Learned estimates of DFT results for known or invented materials (not calculations)

Compound; Symmetry; Case; Theory; Remark; Result
LuTc on SiO2; -; -; ML-r2SCAN; a learned potential made the glass; work per unit area to separate the interface without relaxation 2.54 J m-2
MgSe/AlAs0.25Sb0.75 on AlAs0.25Sb0.75(001); -; -; ML-HSE06 with spin–orbit coupling; this method failed a lab check; conduction band discontinuity ΔEc (positive if higher in the second layer) 0.18 eV
K5NaF6; C2/m; -; ML-r2SCAN; -; hole effective mass mh* 10.9 m_0
Ca2Ru3O8; C2/m; (110) surface; ML-r2SCAN; -; surface energy 1.14 J m-2
La3Ca2Pb3; P63/mcm; (11-22) surface; ML-r2SCAN; -; work function φ 3.21 eV
CsTaCl6; C2/c; -; ML-r2SCAN+rVV10; -; hole effective mass mh* 6.8 m_0
BaSr2(PO4)2; Imm2; V_O migration, ion charge: -2, path: the easiest; ML-r2SCAN on a learned potential's paths; -; diffusion barrier 0.47 eV
Bi2MgSe4; R-3m; iron substitutional on magnesium (FeMg); ML-DD-RSH-CAM; further charges may be stable; (0/-) defect level above the top of the valence band 1.24 eV